All results below come from a machine-learned surrogate that estimates what the named method would give; none is a calculation or measurement. Some random noise has been added.

The binding energy E_b for neutral defects (positive means attraction) that ML-estimated hybrid DFT (HSE06) assigns to the Pd_i–O_Si pair in Si (silicon) is 2.1 eV.
Q: What is the ML-estimated hybrid DFT (HSE06) pairing energy (neutral pair from neutral constituents, > 0 is attractive) for interstitial C next to interstitial Ti in diamond cubic Si (Fd-3m)? A: about 1.8 eV.
The entry for a vacant site bordered by one Se and three Sn in substitutional positions in diamond cubic silicon (Fd-3m) (remark: all defects neutral) records the ML-estimated hybrid DFT (HSE06) total cluster binding energy as about 5.1 eV.
With exchange and correlation described by ML-estimated hybrid DFT (HSE06), the interstitial-to-cluster binding energy for the defect in diamond cubic silicon made by adding interstitial Na to a vacancy decorated with one Zn on adjacent substitutional sites (remark: all defects neutral) is 3.0 eV.
The entry for a nearest-neighbor Ru_Ge–Mn_i pair in α-Ge records the ML-estimated hybrid DFT (HSE06) E_bind for neutral defects (> 0 is attractive) as 1.9 eV.
ML-estimated hybrid DFT (HSE06) predicts the association energy for neutral pair from neutral constituents (energy released on pairing) for the Zn–Ge complex (ZnSi–GeSi) in diamond cubic Si (Fd-3m, cubic) to be about 0.6 eV.
The value we adopt for the ML-estimated hybrid DFT (HSE06) binding energy (neutral pair from neutral constituents, isolated defects minus complex) of Sb on Si's site next to Se on Si's site in zinc-blende SiGe (F-43m, an ordered alloy) is 0.21 eV.
At the ML-estimated hybrid DFT (HSE06) level, the binding energy (neutral pair from neutral constituents, positive = bound) for C on Ge's site next to interstitial Ta in zinc-blende SiGe (F-43m, an ordered alloy) is 0.4 eV.
Checked the ML-estimated hybrid DFT (HSE06) binding energy E$_{b}$ (energy released on pairing) for neutral pair from neutral constituents for a pair made of interstitial Au and interstitial Mn in diamond-cubic Ge (#227) and got about 1.0 eV.
